Estimates for ideal, clean interfaces

* TaB2(10-12) on YPO4(110): estimated r2SCAN+rVV10 (remark: this method failed a lab check: work of separation) separation work 1.1 J m-2
* Pmmn CuTe(001) on Cmcm YSi(001): estimated r2SCAN+rVV10 separation work 0.94 J m-2
* P63mc CdS(10-10) on I41/a HfGeO4(112): estimated r2SCAN+rVV10 separation work 0.57 J m-2
* Ru5Si3(110) on Ga2Te5(101): estimated r2SCAN+rVV10 (remark: this method failed a lab check: work of separation) separation work 2.2 J m-2
* V(110) coating on N-terminated ε-Fe2N-type Ta2N(−12−11): estimated r2SCAN+rVV10 (remark: this method has passed no lab check, and failed one on pairs that react) ideal work of separation (W_sep) 4.73 J m-2
* Ti5Al2C3(0001) on MoSi2(001): estimated r2SCAN+rVV10 separation work 4.39 J m-2
* I4/mmm TiGa3(001) on Pnma HfSi(210): estimated r2SCAN+rVV10 separation work 3.03 J m-2
* LaBi(100) on trigonal La2O3(0001): estimated r2SCAN+rVV10 (remark: this method failed a lab check: work of separation) separation work 0.96 J m-2
* Ti(0001) on InTe(100): estimated r2SCAN+rVV10 separation work 2.41 J m-2
* ZrSi(010) on BaSe(100): estimated r2SCAN+rVV10 (remark: this method failed a lab check: work of separation) separation work 0.52 J m-2
* YSb(100) on Y5Ge3(10-10): estimated r2SCAN+rVV10 separation work 1.51 J m-2
* SrMg(100) on Al(110): estimated r2SCAN+rVV10 separation work 1.91 J m-2
* WB(112) on HoTe(100): estimated r2SCAN+rVV10 separation work 2.16 J m-2
* NiS(02-21) on Co2FeGa(100): estimated r2SCAN+rVV10 separation work 2.77 J m-2
* V2AlC(0001) on V3B2(100): estimated r2SCAN+rVV10 separation work 5.29 J m-2
* Pmmn Cu3Al(021) on Fm-3m Co2MnGa(100): estimated r2SCAN+rVV10 separation work 3.67 J m-2
* KBr(100) on BaO2(001): estimated r2SCAN+rVV10 separation work 0.32 J m-2
* NbGa3(112) on AlPO4(10-10): estimated r2SCAN+rVV10 (remark: this method failed a lab check: work of separation) separation work 0.61 J m-2
* YbHg(110) on HoNiSb(110): estimated r2SCAN+rVV10 (remark: this method failed a lab check: work of separation) separation work 1.89 J m-2
* I-42d CdSnAs2(100) on I-42d AgGaSe2(101): estimated r2SCAN+rVV10 separation work 0.68 J m-2
* Ga(010) coating on GeO2(101) (rutile type): estimated r2SCAN+rVV10 (remark: this method failed a lab check: a work of adhesion's change between two substrates) ideal work of separation (W_sep) 1.74 J m-2
* Co2Al9(101) on In(101): estimated r2SCAN+rVV10 separation work 1.97 J m-2
* HgPo(110) on NaCl(110): estimated r2SCAN+rVV10 (remark: this method failed a lab check: work of separation) separation work 0.24 J m-2
* PtTe2(0001) on BaHI(001): estimated r2SCAN+rVV10 (remark: this method failed a lab check: work of separation) separation work 0.2 J m-2
* YPt3(110) on BiO2(100): estimated r2SCAN+rVV10 (remark: this method failed a lab check: work of separation) separation work 3.21 J m-2
* I41md TaAs(103) on P6/mmm FeSn(20-21): estimated r2SCAN+rVV10 separation work 1.75 J m-2
* RbN3(001) on AgI(100): estimated r2SCAN+rVV10 separation work 0.64 J m-2
* Nb5N6(0001) on CoGa3(111): estimated r2SCAN+rVV10 separation work 2.46 J m-2
* C2/c YNbO4(22-1) on R-3 BiI3(0001): estimated r2SCAN+rVV10 separation work 0.32 J m-2
* Ni3Ge(111) on MgAu(111): estimated r2SCAN+rVV10 separation work 2.44 J m-2
* AuI(001) on RuSi(100): estimated r2SCAN+rVV10 separation work 0.78 J m-2
* P63/mmc Zr(10-10) on Pm-3m RuAl(100): estimated r2SCAN+rVV10 separation work 5.82 J m-2